Approximate values: calculated results with some random noise added.

Entry for H_i in beta-N4Si3: approximate r²SCAN metastable (0/−1) acceptor level above the valence band = 2.0 eV.
Within the approximate r²SCAN approximation, the metastable (+3/+2) triple donor level above the valence band for N_O in hexagonal La2O3 (remark: the host may rearrange around N_O(+2); N_O(+3) may not be converged) takes the value 0.78 eV.
For a system consisting of the Si_B–H_i complex in BN (F-43m), the approximate r²SCAN metastable (+1/0) donor level above the valence band is about 1.35 eV.
The metastable (0/−1) acceptor level above the valence band for the Si_La–V_La complex in hexagonal La2O3 (remark: the host may rearrange around Si_La–v_La(0); Si_La–v_La can rearrange into a lower defect), according to approximate HSE, is 1.83 eV.
At the approximate HSE level, the metastable (+1/0) donor level above the valence band for the Al_Si–Si_N complex in beta-N4Si3 is 2.1 eV.
According to approximate HSE, the metastable (+1/0) donor level above the valence band for the F_O–V_In complex in bixbyite In2O3 (Ia-3) (remark: the host may rearrange around F_O–v_In(+1)) equals about 1.86 eV.
If approximate HSE is used for the Cl_Te–V_Te complex in zinc-blende TeZn, the resulting metastable (+3/+2) triple donor level above the valence band is about 1.37 eV.
